Within ML-r2SCAN, paired Sr-on-Al and Al-on-Sr antisites in SrAl$_2$Ge$_2$ (space group P$\bar{3}$m1) (charge: 0) is found to have a formation energy of a close antisite pair of 3.61 eV.
Sr$_2$Sn$_2$Ir$_3$F (space group P6$_3$/mmc) was studied in ML-r²SCAN+rVV10, where its bulk elastic modulus equals 99 GPa.
Within ML-r2SCAN, Sr$_2$CuAlF$_9$ (space group P2$_1$) is found to have a hole mass of 31.1 mₑ.
Al$_2$O$_3$ with a crystalline Ir$_3$Au metal gate, with 4.5 O/nm² at the interface was studied in ML-r2SCAN (remark: a learned potential made the glass), where its unrelaxed W$_{sep}$ equals 1.55 J/m².
A neutral vacant Y site in YZnAl (space group P6$_3$/mmc) (Y-rich growth conditions) was studied in ML-r2SCAN, where its E$_f$ equals 3.29 eV.
Within ML-r²SCAN+rVV10, the (102) surface of BaSrRhP (space group Amm2) is found to have an E$_{surf}$ of 0.72 J/m².
Within ML-r2SCAN, AlPt$_3$O$_6$ (space group I4/mmm) is found to have an estimated energy band gap of 0.00 eV.
Within ML-r²SCAN+rVV10 with HSE06 band edges, a film of Pd(111) on GeO$_2$(101) (rutile type) is found to have an n-type Schottky barrier of 1.00 eV.
Within ML-r²SCAN with HSE06 band edges, N on O's site in Ge(OH)Cl (space group C2/m) (remark: further charges may be stable) is found to have a trap level E$_t$ − E$_v$ (0/-) of 1.09 eV.
Ni migration by the interstitial mechanism in Ni2GeO4 (space group Pnma) (charge: 2, path: the easiest) was studied in ML-r²SCAN+U on a learned potential's paths, where its migration energy barrier equals 0.84 eV.
Within ML-r²SCAN+rVV10 with HSE06 band edges, TaON(111) covered by CdSnAs$_2$(110) is found to have a VBO (film relative to the substrate) of 2.06 eV.
KAlTe$_2$ (space group Pnnm) was studied in ML-r²SCAN+rVV10, where its hole mass equals 0.79 mₑ.
Within ML-HSE06, Ni$_3$VO$_5$ (space group P6$_3$/mmc) is found to have an estimated energy band gap of 1.78 eV.
Within ML-r²SCAN with HSE06 band edges, the α-Ga$_2$O$_3$(0001)–ReB$_2$ interface (remark: this method failed a lab check) is found to have an n-type Schottky barrier of 0.41 eV.
Bi$_3$InSn$_2$Se$_8$ (space group C2/m) was studied in ML-HSE06, where its estimated energy band gap equals 0.56 eV.
a film of CuAu(101) on Ti-terminated 211 MAX-type Ti$_2$AlC(0001) was studied in ML-r²SCAN+rVV10 (remark: this method failed a lab check), where its work of interfacial separation per unit area equals 4.24 J/m².